Machine-learning estimates, not calculations

cubic ZrMo2(100)/α-Al(100) interface by ML-estimated r²SCAN+rVV10 → ideal work of separation (W_sep) 4.09 J/m2
orthorhombic Nb3B4(101)/rhombohedral As(0001) interface by ML-estimated r²SCAN+rVV10 → ideal work of separation (W_sep) 2.02 J/m2